Learned estimates of DFT results (not calculations)

ML-r2SCAN+rVV10 with HSE06 band edges run on orthorhombic Sr2Nb2O7(010) with a hexagonal WN(0001) overlayer (remark: this method failed a lab check) finished: electron injection barrier = -0.03 eV
ML-r2SCAN on a learned potential's paths run on tetragonal Mn2ZnAs2 (space group P42/nmc, No. 137), interstitial zinc diffusion, ion charge: 2, path: the easiest finished: migration barrier Em = 0.40 eV
ML-r2SCAN+U run on Mn2IrPb2AuO12 (space group P2) finished: electron band mass = 1.47 m₀
ML-r2SCAN+rVV10 run on cubic TbHg(100)/SrSi2O5(10-1) [P-1] interface, fit 2 (remark: this method failed a lab check) finished: work of separation W_sep = 1.83 J/m2
ML-r2SCAN meta-GGA run on monoclinic Ca5Ta3Te4Au3O25 (space group C2/c, No. 15) finished: electronic dielectric constant = 4.52
ML-r2SCAN meta-GGA run on Te in Ni at 550 K finished: grain boundary segregation free energy = -0.93 eV
ML-r2SCAN+rVV10 run on Si31.7Zr4.7O45.2N18.4 glass (remark: a learned potential made the glass) finished: formation energy relative to the pure elements = -2.40 eV per atom
ML-r2SCAN meta-GGA run on monoclinic TaVP4 (space group C2/m, No. 12) finished: predicted VBM–CBM gap = 0.00 eV
an ML model of the study of adsorption in HSE06+D4 (starting from r2SCAN's structures) run on orthorhombic Ca3Pt3In(100) slab (space group Cmcm, No. 63) finished: energy change on hydrogen adsorption using the HSE06 hybrid functional with Grimme's D4 dispersion = -0.65 eV
ML-HSE06 hybrid DFT run on hexagonal O28H36P2 (space group P63/mmc, No. 194) finished: predicted VBM–CBM gap = 3.14 eV
ML-r2SCAN meta-GGA run on monoclinic KRh5S8 (space group C2/m, No. 12) finished: valence-band hole effective mass = 1.73 m₀
ML-r2SCAN with hybrid band edges run on amorphous Nd0.8In0.2O1.5 on 1L WS2 (remark: a learned potential made the glass; this method failed a lab check; 4f levels left out) finished: barrier height for electrons going from the semiconductor to the insulator = 2.52 eV
ML-r2SCAN meta-GGA run on monoclinic Mg3Au6Ag(10-2) slab (space group P21/m, No. 11) finished: work function Φ = 4.46 eV
ML-r2SCAN+rVV10 run on hexagonal WN(10-10)/γ-Sr2GeSe4(100) interface (remark: this method failed a lab check) finished: work of separation W_sep = 0.48 J/m2
ML-r2SCAN meta-GGA run on tetragonal Ta8V4Ni15Ru5 (space group I4mm, No. 107) finished: electrical resistivity at 300 K = 53 micro-ohm cm
ML-r2SCAN meta-GGA run on tetragonal ordered AlSb0.5P0.5(112) slab (space group P-4m2, No. 115) finished: ionization energy = 5.31 eV
ML-r2SCAN+rVV10 with HSE06 band edges run on CuPd(110) on PbO(001) (litharge type) finished: electron injection barrier = 0.82 eV
ML-HSE06 hybrid DFT run on tetragonal Ga4GeSb2Se (space group I-4, No. 82) finished: predicted VBM–CBM gap = 0.84 eV
ML-r2SCAN+rVV10 with HSE06 band edges run on 4H SiC(11-20) grown on palmierite-type Sr3V2O8(01-12) finished: barrier height for holes going from the film to the substrate = 2.87 eV
ML-r2SCAN with hybrid band edges run on amorphous Hf0.7Tl0.3O1.13N0.48 on 4H-SiC (remark: a learned potential made the glass; this method failed a lab check) finished: barrier height for electrons going from the semiconductor to the insulator = -0.22 eV
ML-r2SCAN+U+rVV10 run on triclinic Sr2Ca2NiO8 (space group P-1, No. 2) finished: E_form = -2.14 eV per atom
ML-r2SCAN meta-GGA run on Sr4Mg6F19 (space group I23) finished: elastic shear modulus = 30.0 GPa
ML-r2SCAN meta-GGA run on rhombohedral KLaO2(01-12) slab (space group R-3m, No. 166), from the bulk band edges finished: ionization energy = 3.72 eV
ML-r2SCAN, quasi-harmonic to first order run on orthorhombic Pd6ZnAl5 (space group Immm, No. 71) finished: r²SCAN orientation-averaged coefficient of linear thermal expansion at 300 K = 13.0 ppm/K
ML-r2SCAN with HSE06 band edges run on hexagonal aluminum nitride (space group P63mc, No. 186), scandium-on-aluminum substitution (Sc_Al), at the chemical potential limit most favorable to the defect (remark: further charges may be stable) finished: defect formation enthalpy with the Fermi energy at midgap = 1.28 eV
ML-r2SCAN meta-GGA run on tetragonal ThFe13Co3Si4 (space group P4mm, No. 99) finished: elastic shear modulus = 76 GPa
ML-r2SCAN meta-GGA run on SnH17C24N (space group Pa-3) (remark: without LO-TO splitting) finished: highest-frequency Γ mode without LO–TO splitting = 3283 cm⁻¹
ML-r2SCAN+rVV10 run on ZrSiTe/1L InSe junction finished: work of separation without relaxation = 0.26 J/m2
ML-HSE06 hybrid DFT run on amorphous Ta45Mo37Ga18 oxide (remark: a learned potential made the glass) finished: predicted band gap Eg including band-tail states = 4.07 eV
ML-r2SCAN meta-GGA run on Sb3Be–amorphous Al2O3 interface (remark: a learned potential made the glass; this method failed a lab check) finished: WF_eff = 4.13 eV
ML-r2SCAN meta-GGA run on monoclinic CuZn5O6(10-1) slab (space group C2/m, No. 12) finished: ionization energy = 4.92 eV
ML-r2SCAN meta-GGA run on triclinic Ta7Nb7Se5 (space group P-1, No. 2) (remark: without LO-TO splitting) finished: highest-frequency Γ mode without LO–TO splitting = 269 cm⁻¹